Approximate values: calculated results with some random noise added.

Our approximate DFT (r2SCAN) estimate of the ΔE for impurity transfer (bulk Si → bulk Si₀.₇₅Ge₀.₂₅) for sulfur substituted for germanium or silicon at the interface of Si₀.₇₅Ge₀.₂₅ grown on Si(110) (1.19·10¹⁴ at./cm²) (remark: the alloy is an ordered stand-in) is -0.2 eV.
For reference, the approximate DFT (r2SCAN) partitioning energy (bulk In₀.₂₅Ga₀.₇₅N minus bulk GaN) for In₀.₂₅Ga₀.₇₅N on (0001) GaN with Se substitution for N at the interface (2.85·10¹⁴ at./cm²) is about -0.32 eV.
For In₀.₅Al₀.₅As on (001) In₀.₅Ga₀.₅As with C substitution for As at the interface (1.44·10¹⁴ at./cm²), the approximate DFT (r2SCAN) partitioning energy (bulk In₀.₅Al₀.₅As minus bulk In₀.₅Ga₀.₅As) is -0.1 eV.
Modelling Al- or Ga-site Fe at the AlN-on-GaN(0001) interface (2.85·10¹⁴ at./cm²) with approximate hybrid DFT (HSE06), one finds that the partitioning energy (bulk AlN minus bulk GaN) is -0.19 eV.
